According to ML-GGA-PBEsol, Nd2IrAg (001) in P2_1/m has a work function Φ of 2.59 eV.

According to ML-r²SCAN, the (10-12) surface of Mn3Zn2Fe in P-3m1 has a work function Φ of 4.40 eV.

At the ML-r²SCAN level, Fe2MgO (11-20) in R-3m shows a work function Φ of 3.59 eV.

At the ML-r²SCAN level, La2Pt7 (0001) in R-3m shows a work function Φ of 3.12 eV.

At the ML-r²SCAN+rVV10 level, RhCuSn2 (110) in Fm-3m shows a work function Φ of 4.54 eV.

At the ML-r²SCAN+rVV10 level, Sc3N2Se (10-10) in P6_3/mmc shows a work function Φ of 3.09 eV.

At the ML-r²SCAN level, Ho2WN3 (10-12) in P-3m1 shows a work function Φ of 2.13 eV.

At the ML-r²SCAN level, Ni2HfSi (30-31) in P6_3/mmc shows a work function Φ of 4.13 eV.